Predictions of a model fitted to DFT:

[ML-r2SCAN+rVV10 with HSE06 band edges] MgCdSn2As4 [I-4], S on As's site, in the growth that favours it most (remark: further charges may be stable): ΔEf(q = -1) with the Fermi energy at the VBM = 2.64 eV
[ML-r2SCAN with HSE06 band edges] Dy2O2(SO4) [C2/c], interstitial H, in the growth that favours it most (remark: further charges may be stable): ΔEf(q = -1) with the Fermi energy at the VBM = 6.92 eV
[ML-r2SCAN with HSE06 band edges] Cd3RaS4 [Pmn21], interstitial S, in the growth that favours it most (remark: further charges may be stable): ΔEf(q = -1) with the Fermi energy at the VBM = 3.37 eV
[ML-r2SCAN with HSE06 band edges] tetragonal Hf3ZrO8 [I-42m], copper dopant on a hafnium site (Cu_{Hf}), under the most favorable growth conditions for the defect (remark: further charges may be stable): ΔEf(q = -1) with the Fermi energy at the VBM = 4.41 eV
[ML-r2SCAN+rVV10 with HSE06 band edges] Cd4Te3S [Pmm2], V on Cd's site, in the growth that favours it most (remark: further charges may be stable): ΔEf(q = -1) with the Fermi energy at the VBM = 3.54 eV
[ML-r2SCAN with HSE06 band edges] monoclinic ScP3WN8 [Cm], nitrogen on the tungsten site (N_{W}), under the most favorable growth conditions for the defect (remark: further charges may be stable): ΔEf(q = -1) with the Fermi energy at the VBM = 8.21 eV
[ML-r2SCAN with HSE06 band edges] Ag4P2S7 [C2/c], V on Ag's site, in the growth that favours it most (remark: further charges may be stable): ΔEf(q = -1) with the Fermi energy at the VBM = 4.23 eV
[ML-r2SCAN+rVV10 with HSE06 band edges] orthorhombic Ca5Ge2As6 [Pbam], carbon dopant on an arsenic site (C_{As}), under the most favorable growth conditions for the defect (remark: further charges may be stable): ΔEf(q = -1) with the Fermi energy at the VBM = 2.84 eV
[ML-r2SCAN with HSE06 band edges] La6CrO12 [R-3], interstitial O, in the growth that favours it most (remark: further charges may be stable): ΔEf(q = -1) with the Fermi energy at the VBM = 3.40 eV
[ML-r2SCAN+rVV10 with HSE06 band edges] Sr2CaAl2As4 [C2/m], Sr vacancy, in the growth that favours it most (remark: further charges may be stable): ΔEf(q = -1) with the Fermi energy at the VBM = 1.86 eV
[ML-r2SCAN with HSE06 band edges] monoclinic Sr3Ga2Sb4 [C2/c], cesium dopant on a strontium site (Cs_{Sr}), under the most favorable growth conditions for the defect (remark: further charges may be stable): ΔEf(q = -1) with the Fermi energy at the VBM = 0.81 eV
[ML-r2SCAN with HSE06 band edges] cubic Bi3Al5O12 [Ia-3d], beryllium dopant on an aluminum site (Be_{Al}), under the most favorable growth conditions for the defect (remark: further charges may be stable): ΔEf(q = -1) with the Fermi energy at the VBM = 2.06 eV
[ML-r2SCAN with HSE06 band edges] tetragonal BeGeAs2 [I-42d], germanium on the arsenic site (Ge_{As}), under the most favorable growth conditions for the defect (remark: further charges may be stable): ΔEf(q = -1) with the Fermi energy at the VBM = 1.30 eV
[ML-r2SCAN with HSE06 band edges] Mg2Al2Hf2O9 [Pbcn], Si on Hf's site, in the growth that favours it most (remark: further charges may be stable): ΔEf(q = -1) with the Fermi energy at the VBM = 7.80 eV
[ML-r2SCAN with HSE06 band edges] tetragonal Be2GeSiAs4 [I-4], interstitial hydrogen atom (H_{i}), under the most favorable growth conditions for the defect (remark: further charges may be stable): ΔEf(q = -1) with the Fermi energy at the VBM = 3.03 eV
[ML-r2SCAN with HSE06 band edges] monoclinic Ag2CdSiSe2S2 [C2], vacant silver site (Va_{Ag}), under the most favorable growth conditions for the defect (remark: further charges may be stable): ΔEf(q = -1) with the Fermi energy at the VBM = 0.91 eV
[ML-r2SCAN with HSE06 band edges] orthorhombic YScO3 [Ibca], magnesium dopant on a scandium site (Mg_{Sc}), under the most favorable growth conditions for the defect (remark: further charges may be stable): ΔEf(q = -1) with the Fermi energy at the VBM = 2.72 eV
[ML-r2SCAN with HSE06 band edges] tetragonal Cs7CaSn7Bi7P2 [P-4m2], europium dopant on a bismuth site (Eu_{Bi}), under the most favorable growth conditions for the defect (remark: further charges may be stable): ΔEf(q = -1) with the Fermi energy at the VBM = 1.90 eV
[ML-r2SCAN+rVV10 with HSE06 band edges] rhombohedral Bi3SbS6 [R-3m], nitrogen dopant on a sulfur site (N_{S}), under the most favorable growth conditions for the defect (remark: further charges may be stable): ΔEf(q = -1) with the Fermi energy at the VBM = 3.42 eV
[ML-r2SCAN+rVV10 with HSE06 band edges] cubic InSb [F-43m], magnesium dopant on an indium site (Mg_{In}), under the most favorable growth conditions for the defect (remark: further charges may be stable): ΔEf(q = -1) with the Fermi energy at the VBM = 0.63 eV
[ML-r2SCAN+rVV10 with HSE06 band edges] orthorhombic Ag2SnTe2S [Cmc21], antimony dopant on a sulfur site (Sb_{S}), under the most favorable growth conditions for the defect (remark: further charges may be stable): ΔEf(q = -1) with the Fermi energy at the VBM = 1.12 eV
[ML-r2SCAN+rVV10 with HSE06 band edges] tetragonal Ga2TeS2 [I41md], silicon dopant on a gallium site (Si_{Ga}), under the most favorable growth conditions for the defect (remark: further charges may be stable): ΔEf(q = -1) with the Fermi energy at the VBM = 3.79 eV
[ML-r2SCAN+rVV10 with HSE06 band edges] monoclinic Cu16ZnGa6ZrB8S32 [C2], interstitial sulfur (S_{i}), under the most favorable growth conditions for the defect (remark: further charges may be stable): ΔEf(q = -1) with the Fermi energy at the VBM = 4.46 eV
[ML-r2SCAN+rVV10 with HSE06 band edges] monoclinic Ag2CdSnSe3S [Cm], niobium dopant on a silver site (Nb_{Ag}), under the most favorable growth conditions for the defect (remark: further charges may be stable): ΔEf(q = -1) with the Fermi energy at the VBM = 4.36 eV
[ML-r2SCAN with HSE06 band edges] monoclinic Ag2ZnTiS4 [Pc], vacant silver site (Va_{Ag}), under the most favorable growth conditions for the defect (remark: further charges may be stable): ΔEf(q = -1) with the Fermi energy at the VBM = 1.42 eV
[ML-r2SCAN with HSE06 band edges] PbLaSn2SiP3S12 [P-1], S vacancy, in the growth that favours it most (remark: further charges may be stable): ΔEf(q = -1) with the Fermi energy at the VBM = 3.06 eV
[ML-r2SCAN with HSE06 band edges] orthorhombic Ba2Nb2O7 [Cmc21], nitrogen dopant on an oxygen site (N_{O}), under the most favorable growth conditions for the defect (remark: further charges may be stable): ΔEf(q = -1) with the Fermi energy at the VBM = 4.42 eV
[ML-r2SCAN with HSE06 band edges] rhombohedral IrF3 [R-3c], interstitial copper atom (Cu_{i}), under the most favorable growth conditions for the defect (remark: further charges may be stable): ΔEf(q = -1) with the Fermi energy at the VBM = 7.69 eV
[ML-r2SCAN+rVV10 with HSE06 band edges] tetragonal Al2SbAs [I-4], antimony on the aluminum site (Sb_{Al}), under the most favorable growth conditions for the defect (remark: further charges may be stable): ΔEf(q = -1) with the Fermi energy at the VBM = 3.72 eV
[ML-r2SCAN+rVV10 with HSE06 band edges] orthorhombic RbSmSiSe4 [P212121], samarium on the rubidium site (Sm_{Rb}), under the most favorable growth conditions for the defect (remark: further charges may be stable): ΔEf(q = -1) with the Fermi energy at the VBM = 6.31 eV
[ML-r2SCAN with HSE06 band edges] monoclinic Ag2HgGeO4 [Pc], fluorine dopant on an oxygen site (F_{O}), under the most favorable growth conditions for the defect (remark: further charges may be stable): ΔEf(q = -1) with the Fermi energy at the VBM = 2.43 eV
[ML-r2SCAN with HSE06 band edges] monoclinic GaAl2P3 [Cc], silver dopant on a gallium site (Ag_{Ga}), under the most favorable growth conditions for the defect (remark: further charges may be stable): ΔEf(q = -1) with the Fermi energy at the VBM = 3.00 eV